Output of a DFT surrogate (not first-principles results):

crystal & method & remark & metal gate effective work function [eV] \\
\hline
Pb$_3$Sc deposited on a-ZrO$_2$ & ML-DFT (r2SCAN) & a learned potential made the glass; this method failed a lab check & 3.68 \\
Os3Sc on amorphous HfO2 & ML-DFT (r2SCAN) & a learned potential made the glass; this method failed a lab check & 3.82 \\
BaPb deposited on a-ZrO$_2$ & ML-DFT (r2SCAN) & a learned potential made the glass; this method failed a lab check & 3.54 \\
PtZr deposited on a-Al$_2$O$_3$ & ML-DFT (r2SCAN) & a learned potential made the glass; this method failed a lab check & 3.86 \\
Ti$_3$Rh deposited on a-SiO$_2$ & ML-DFT (r2SCAN) & a learned potential made the glass; this method failed a lab check & 3.78 \\
Zr3Pb on amorphous HfSiO4 & ML-DFT (r2SCAN) & a learned potential made the glass; this method failed a lab check & 4.00 \\
Be3Cr on amorphous Al2O3 & ML-DFT (r2SCAN) & a learned potential made the glass; this method failed a lab check & 3.78 \\
crystalline Zr$_3$Hf deposited on a-ZrO$_2$ & ML-DFT (r2SCAN) & a learned potential made the glass; this method failed a lab check & 3.57 \\
Be$_3$Hf deposited on a-Al$_2$O$_3$, with 4.5 interfacial O atoms per nm² & ML-DFT (r2SCAN) & a learned potential made the glass; this method failed a lab check & 3.67 \\
Co$_3$Ga deposited on a-HfO$_2$ & ML-DFT (r2SCAN) & a learned potential made the glass; this method failed a lab check & 4.15 \\
crystalline ReTa on amorphous ZrO2 & ML-DFT (r2SCAN) & a learned potential made the glass; this method failed a lab check & 3.84 \\
SrIr deposited on a-HfSiO$_4$ & ML-DFT (r2SCAN) & a learned potential made the glass; this method failed a lab check & 3.69 \\
crystalline HfZrSb2 on amorphous ZrO2 & ML-DFT (r2SCAN) & a learned potential made the glass; this method failed a lab check & 3.72 \\
largely disordered CaTi deposited on a-HfO$_2$, with 7 interfacial O atoms per nm² & ML-DFT (r2SCAN) & a learned potential made the glass; this method failed a lab check & 3.33 \\
Ru$_3$Rh deposited on a-ZrO$_2$, with 4.5 interfacial O atoms per nm² & ML-DFT (r2SCAN) & a learned potential made the glass; this method failed a lab check & 5.08 \\
Pb$_3$Ta deposited on a-ZrO$_2$ & ML-DFT (r2SCAN) & a learned potential made the glass; this method failed a lab check & 4.16 \\
SiSn deposited on a-Al$_2$O$_3$ & ML-DFT (r2SCAN) & a learned potential made the glass; this method failed a lab check & 4.20 \\
OsRu deposited on a-ZrO$_2$, with 7 interfacial O atoms per nm² & ML-DFT (r2SCAN) & a learned potential made the glass; this method failed a lab check & 5.38 \\
crystalline Pt$_3$ZrN$_4$ deposited on a-HfO$_2$ & ML-DFT (r2SCAN) & a learned potential made the glass; this method failed a lab check & 4.45 \\
crystalline Ti$_3$MoN$_4$ deposited on a-ZrO$_2$, with 4.5 interfacial O atoms per nm² & ML-DFT (r2SCAN) & a learned potential made the glass; this method failed a lab check & 4.80 \\
Ru$_3$Si deposited on a-HfO$_2$ & ML-DFT (r2SCAN) & a learned potential made the glass; this method failed a lab check & 4.34 \\
Sn$_3$Ir deposited on a-ZrO$_2$ & ML-DFT (r2SCAN) & a learned potential made the glass; this method failed a lab check & 4.23 \\
OsRh deposited on a-HfO$_2$ & ML-DFT (r2SCAN) & a learned potential made the glass; this method failed a lab check & 4.57 \\
WHf deposited on a-HfO$_2$ & ML-DFT (r2SCAN) & a learned potential made the glass; this method failed a lab check & 3.55 \\
W$_3$Co deposited on a-ZrO$_2$ & ML-DFT (r2SCAN) & a learned potential made the glass; this method failed a lab check & 4.11 \\
Ti$_3$Zr deposited on a-ZrO$_2$ & ML-DFT (r2SCAN) & a learned potential made the glass; this method failed a lab check & 3.72 \\
Sr$_3$Nb deposited on a-ZrO$_2$ & ML-DFT (r2SCAN) & a learned potential made the glass; this method failed a lab check & 3.54 \\
LaTi deposited on a-ZrO$_2$ & ML-DFT (r2SCAN) & a learned potential made the glass; this method failed a lab check & 3.58 \\
Ta$_3$Ag deposited on a-HfO$_2$ & ML-DFT (r2SCAN) & a learned potential made the glass; this method failed a lab check & 3.74 \\
HfZr deposited on a-Al$_2$O$_3$, with 2 interfacial O atoms per nm² & ML-DFT (r2SCAN) & a learned potential made the glass; this method failed a lab check & 3.66 \\
largely disordered CaMo deposited on a-HfO$_2$, with 7 interfacial O atoms per nm² & ML-DFT (r2SCAN) & a learned potential made the glass; this method failed a lab check & 3.34 \\
crystalline Ti$_3$ZrC$_4$ deposited on a-HfO$_2$, with 7 interfacial O atoms per nm² & ML-DFT (r2SCAN) & a learned potential made the glass; this method failed a lab check & 3.77 \\